Rough figures, taken from calculations and perturbed at random.

With the approximate r²SCAN+rVV10 with HSE06 band edges functional, the valence band offset of the bottom layer with respect to the top layer for the BiOCl/Mo<sub>0.5</sub>W<sub>0.5</sub>Te<sub>2</sub> vdW heterojunction (remark: this method failed a lab check: barrier for holes) works out to 3.1 eV.
For the Si-N pair (Si<sub>C</sub>–N<sub>C</sub>) in diamond (carbon), the binding energy for N<sub>C</sub><sup>-1</sup> + Si<sub>C</sub><sup>0</sup> -> (N<sub>C</sub>-Si<sub>C</sub>)<sup>-1</sup> (positive if bound) at the approximate DFT (r2SCAN) level of theory is about 2.0 eV.
Checked the approximate DFT (r2SCAN) segregation energy per point defect for a Σ27(115) rhodium grain boundary with phosphorus occupying interstice 1 and got -2.04 eV.
Approximate DFT (r2SCAN) interface segregation energy E<sub>seg</sub> with respect to bulk Si for Ga_Ge or Ga_Si at the interface between Si and the Si<sub>0.75</sub>Ge<sub>0.25</sub>(001) substrate (0.83·10¹⁴ at./cm²) (remark: the alloy is an ordered stand-in): about -0.1 eV.
In the case of Co migration by the interstitial mechanism in BeO (P63mc, wurtzite, charge 0, unpaired electrons: 1), the migration barrier in the (0 0 1) plane from approximate hybrid DFT (HSE06) is 0.61 eV.
In the approximate DFT (r2SCAN) description of the Na–vacancy pair moving on the Zn sublattice in zinc-blende ZnSe (F-43m, 3- charge state) (remark: The guest and the vacancy have formal charges of one sign, so they may repel, and be kept together only by the definition; In r2SCAN a form with the empty site further from the guest, or the host further rearranged, lies up to 0.2 eV below the lowest compact form; The r2SCAN search in 128 sites also met a path whose top is at only about 1.0 eV), the barrier to long-range migration in three dimensions is 0.8 eV.
